Values estimated by a neural network for materials that may not exist (not calculations):

Ba4NdIr3O12 [C2/m] / ML-r2SCAN / electronic dielectric constant: 8.2
Ba2Ni2O5 [Pbam] / ML-HSE06 / electronic dielectric constant: 5.75
CaAuGaO4 [P212121] / ML-r2SCAN / electronic dielectric constant: 4.64
MgB2S4 [P21/c] / ML-HSE06 / electronic dielectric constant: 4.93
BaTb2Te4 [Pnma] / ML-r²SCAN and r²SCAN+rVV10 / electronic dielectric constant: 7.61
ordered In0.5Al0.5Br2 [Pnma] / ML-HSE06 / electronic dielectric constant: 3.52
KRbNaTlSe2 [P21] / ML-r²SCAN and r²SCAN+rVV10 / electronic dielectric constant: 4.56
KTlIn2Te3 [C2/m] / ML-r2SCAN / high-frequency dielectric constant ε∞ (r2SCAN): 8.6
Cs3AlF6 [R-3] / ML-HSE06 / electronic dielectric constant: 2.14
LiYSrWN4 [P-1] / ML-r2SCAN / high-frequency dielectric constant ε∞ (r2SCAN): 5.37
ordered AgAlTe1.5S0.5 [C2] / ML-HSE06 / electronic dielectric constant: 6.74
Cu4ZnPtGe2S8 [Amm2] / ML-HSE06 / electronic dielectric constant: 7.67
MgAl2Ga4Hg2Se12 [C2/c] / ML-r2SCAN / high-frequency dielectric constant ε∞ (r2SCAN): 6.74
LaAsO4 [P21/c] / ML-r2SCAN / electronic dielectric constant: 3.59
La2FeSnO6 [P321] / ML-HSE06 / electronic dielectric constant: 4.25
K2GdScS4 [P2/m] / ML-r²SCAN and r²SCAN+rVV10 / electronic dielectric constant: 4.94
Ge12Si12O47Te [P1] / ML-r2SCAN / electronic dielectric constant: 2.63
Ca3Al6As2O17 [P63/mmc] / ML-r2SCAN / electronic dielectric constant: 3.04
AgAuZnF6 [P-31c] / ML-r²SCAN and HSE06 / electronic dielectric constant: 4.09
CaZrGe2O7 [C2] / ML-HSE06 / electronic dielectric constant: 3.25
Li2ZnGeO4 [Pc] / ML-r2SCAN / electronic dielectric constant: 3.08
ordered AlAs0.5P0.5 [P-4m2] / ML-r2SCAN / high-frequency dielectric constant ε∞ (r2SCAN): 7.76
YFeO3 [R3c] / ML-HSE06 / electronic dielectric constant: 4.78
Ba2Sr2As2O [I4/mmm] / ML-HSE06 / electronic dielectric constant: 6.88